BaSrMo2O8 [Pmm2] by ML-r²SCAN shifted to the HSE06 gap => long-wavelength birefringence 0.04
NiGa2TiO6 [C2/c] by ML-r²SCAN+U shifted to the HSE06 gap => long-wavelength birefringence 0.09
GdBiGeO5 [Pbca, orthorhombic] by ML-r²SCAN shifted to the HSE06 gap => long-wavelength birefringence 0.021
Pr2Mn3Bi4Se12 [P-1] by ML-r²SCAN shifted to the HSE06 gap => long-wavelength birefringence 0.18
Lu2SnF8 [C2/m, monoclinic] by ML-r²SCAN shifted to the HSE06 gap => long-wavelength birefringence 0.03
BaMgBeV2O8 [Iba2] by ML-r²SCAN shifted to the HSE06 gap => long-wavelength birefringence 0.04
Ta3Mo(PO4)6 [R3, rhombohedral] by ML-r²SCAN+U shifted to the HSE06 gap => long-wavelength birefringence 0.011
CuCaMo2O8 [I-4m2, tetragonal] by ML-r²SCAN shifted to the HSE06 gap => long-wavelength birefringence 0.14